Estimates, from a fitted model

# ML-estimated melting point [K]; ML-estimated thermal conductivity [W/mK]; ML-estimated volume per atom [Å³ per atom]
Eu2SiSe4 1416, 1.11, 27.5
TlSn2Pb2Br4I5 614, 0.281, 36.3
HfTa2 intermetallic 2577, 18.7, 19.73
manganese zinc cadmium oxide (Mn3Zn3Cd5O14) 1471, 2.17, 11.34
Na3Sb2 847, 1.03, 30.1
CaRu2 intermetallic 1740, 17.6, 17.86
Ag3IO 925, 0.444, 20.3
Cr0.9W0.1 2157, 42.2, 12.28
SrBrI 944, 0.74, 35.2
lanthanum yttrium hydride (La0.5Y0.5H3) (Fm-3m, #225) 1327, 3.70, 10.45
Ce2Zr intermetallic (P63/mmc, #194) 1064, 8.4, 29.6
Si3Mo5PPt 1958, 9.8, 14.15
cesium mercury copper chloride (Cs7Hg3Cu2Cl17) 709, 0.53, 31.3
CoBiRh2 intermetallic (I4/mmm, #139) 1327, 24.7, 15.32
praseodymium tin fluoride (PrSnF3) 1099, 6.1, 17.78
rubidium carbide (RbC3) (I4/mcm, #140) 1025, 4.49, 21.5
Ca3Br2Cl4 1019, 1.93, 29.3
CrSbPt 1408, 10.8, 19.48
Ga2Co3CuTe8 1033, 1.48, 24.1